Mo(110) on BaO-ended BaSnO3(001) (cubic perovskite structure) / ML-r²SCAN+rVV10 with HSE06 band edges / electron Schottky barrier -0.64 eV
Nb(110) on LiGaO2(010) (β-NaFeO2 structure) / ML-r²SCAN+rVV10 with HSE06 band edges / electron Schottky barrier 0.90 eV
Rh(001)/orthorhombic perovskite-structured SrSnO$_{3}$(001) / ML-r²SCAN+rVV10 with HSE06 band edges / electron Schottky barrier 0.61 eV
Pd(001)/BN(110) (zinc blende type) / ML-r²SCAN+rVV10 with HSE06 band edges / electron Schottky barrier 3.19 eV
Ti(0001)/zircon-structured ScPO$_{4}$(100) / ML-r²SCAN+rVV10 with HSE06 band edges / electron Schottky barrier 1.77 eV
Ag(111) on YTaO4(−111) (M′-fergusonite structure) / ML-r²SCAN+rVV10 with HSE06 band edges / electron Schottky barrier 1.72 eV
TiN(001)/zabuyelite-structured Li$_{2}$CO$_{3}$(001) / ML-r²SCAN+rVV10 with HSE06 band edges / electron Schottky barrier 2.00 eV
Ga(010)/rock salt-structured CaO(001) / ML-r²SCAN+rVV10 with HSE06 band edges / electron Schottky barrier 2.86 eV